Approximate values from a learned model (not first-principles results)

Calculations on orthorhombic Na₂Ta₃O₈Hf₂ in Pnnm with ML-r²SCAN yield an average electron effective mass of 1.5 m₀.
Calculations on orthorhombic SiS (silicon monosulfide) in Imma with ML-r2SCAN+rVV10 yield an average electron effective mass of 0.4 m₀.
Calculations on rhombohedral CdAl₄Sb₄S in R3m with ML-r²SCAN yield an average electron effective mass of 0.19 m₀.
Calculations on monoclinic SrCa₃GdBr₉F₂ in C2 with ML-r²SCAN yield an average electron effective mass of 48 m₀.
With ML-r²SCAN, we obtain for orthorhombic K₂Au₂SeS in Amm2 an average electron effective mass of 0.4 m₀.
Calculations on monoclinic TiV₂WO₁₀ in P2₁ with ML-r2SCAN+U yield an average electron effective mass of 1.2 m₀.
Calculations on triclinic CdV₃O₄(PO₄)₃ in P1̄ with ML-r2SCAN+U yield an average electron effective mass of 7 m₀.
Calculations on triclinic Sr₂(Te₂O₅)(TeO₃) in P1̄ with ML-r²SCAN yield an average electron effective mass of 2.2 m₀.
With ML-r2SCAN+rVV10, we obtain for monoclinic Li₂B₂O₄(OH)₄ in P2₁/c an average electron effective mass of 2.4 m₀.
Calculations on monoclinic C₁₆H₁₂Sn₄O₄Zn in C2/c with ML-r2SCAN+rVV10 yield an average electron effective mass of 2.6 m₀.
With ML-HSE06 with spin-orbit coupling where it matters, we obtain for tetragonal TlGaSe₂ (thallium gallium diselenide) in I4/mcm (carriers: both) an average electron effective mass of 0.3 m₀.
With ML-r2SCAN+rVV10, we obtain for CsTe2Au3As2 in C2/m an average electron effective mass of 0.3 m₀.
Calculations on KNaCoO3 in C2/c with ML-r2SCAN+U yield an average electron effective mass of 5 m₀.
With ML-r2SCAN+rVV10, we obtain for monoclinic Na₂AgNpS₄ in P2/m an average electron effective mass of 4 m₀.
Calculations on monoclinic AlIrBr₆ in C2 with ML-r2SCAN+rVV10 yield an average electron effective mass of 2.4 m₀.
Calculations on monoclinic Mo₃Te₂O₁₅ in Cc with ML-r²SCAN yield an average electron effective mass of 1.9 m₀.
With ML-r2SCAN+rVV10, we obtain for cubic RbK₂As in Fm3̄m an average electron effective mass of 0.18 m₀.
Calculations on triclinic CaCo₃V₄O₁₂ in P1 with ML-r2SCAN+U yield an average electron effective mass of 5 m₀.
With ML-r²SCAN, we obtain for monoclinic KAl(MoO₄)₂ in C2/m an average electron effective mass of 6 m₀.
With ML-r²SCAN, we obtain for hexagonal KZnSeF in P6₃mc an average electron effective mass of 0.26 m₀.
With ML-r²SCAN, we obtain for monoclinic Rb₃Sc₂(PO₄)₃ in Cc an average electron effective mass of 8 m₀.
Calculations on C12H10N2S2As in P-1 with ML-r2SCAN+rVV10 yield an average electron effective mass of 5 m₀.
With ML-r2SCAN+rVV10, without spin-orbit coupling, over all directions, we obtain for hexagonal RaGe₃Se₄ in P6̄2c an average electron effective mass of 0.4 m₀.
Calculations on monoclinic Sr₃CaTi₄O₁₂ in C2 with ML-r2SCAN+rVV10 yield an average electron effective mass of 0.8 m₀.
Calculations on orthorhombic CaCd₃S₄ in Cmmm with ML-HSE06 with spin-orbit coupling where it matters, over all directions yield an average electron effective mass of 0.22 m₀.
Calculations on monoclinic ZrTiP₄S₁₄ in P2/c with ML-r2SCAN+rVV10 yield an average electron effective mass of 4 m₀.
With ML-r2SCAN+rVV10, we obtain for tetragonal CuBe₂BS₄ in I4̄2m an average electron effective mass of 0.5 m₀.
Calculations on cubic ZnMnCr₄Se₈ in F4̄3m with ML-r2SCAN+rVV10 yield an average electron effective mass of 0.5 m₀.
Calculations on tetragonal TlAg₂Cd₂Cl₇ in I4/mmm with ML-r2SCAN+rVV10 yield an average electron effective mass of 0.5 m₀.
Calculations on orthorhombic Hf₂N₂S in Immm with ML-r²SCAN yield an average electron effective mass of 0.6 m₀.
With ML-r2SCAN+rVV10, we obtain for rhombohedral Sr₂NCl (strontium nitride chloride) in R3̄m an average electron effective mass of 0.5 m₀.
With ML-r²SCAN, we obtain for monoclinic Na₂LiAgN₄O₁₂ in C2/c an average electron effective mass of 4 m₀.